All values below are estimates from a machine-learned model of what the named method would give, not calculations or measurements. Some random noise has been added.

Going by surrogate HSE06, the neutral binding energy (referenced to the two isolated neutral defects, positive if pairing is favoured) for wurtzite ZnO with the Zn interstitial sitting right next to one Fe atom in place of a host Zn atom should be 0.81 eV.
The surrogate HSE06 value of the binding energy (neutral pair relative to its separate neutral parts, positive if bound) for Se occupying one As site as a nearest neighbour of H occupying one As site in BAs (F-43m) is 1.5 eV.
We report the surrogate HSE06 pair binding energy (neutral charge states, negative if unbound) for the Ga-on-Ce substitution directly beside the Te_O substitutional defect in CeO2 as about 4.0 eV.
Here the neutral-pair binding energy for Mo at a site normally held by N directly beside the Ru_i defect in orthorhombic Si2N2O is given by surrogate HSE06 as 5.14 eV.
Within the surrogate HSE06 approximation, the pairing energy (isolated neutral defects minus neutral pair, positive if bound) for an extra N atom between lattice sites directly beside Mo at a site normally held by Zr in monoclinic ZrO2 takes the value 1.9 eV.
For the Sc interstitial next to Te at a site normally held by C in C (Fd-3m), surrogate HSE06 gives the defect binding energy (pair and separate parts all uncharged, positive means bound) as 2.6 eV.
Evaluating the defect-pair binding energy for the nearest-neighbour pair of the Cl-on-C substitution and W at an interstitial site in SiC (P63mc) (remark: all defects neutral) with surrogate HSE06 gives 2.05 eV.
For the binding energy for Ge at a site normally held by Si immediately neighbouring an interstitial vanadium atom in HfSiO4 (remark: all defects neutral), the surrogate HSE06 value is about 0.82 eV.
